# Properties predicted by machine learning (not first-principles results)

Q: What does ML-r2SCAN+rVV10 shifted to the HSE06 gap give for SnMo2O8 (Pm-3n, no. 223)?
A: The Abbe value is 26.7.

Task: estimate the ML-r2SCAN+U shifted to the HSE06 gap result for NiPtCl6 (R-3, no. 148).
Answer: Abbe value 11.0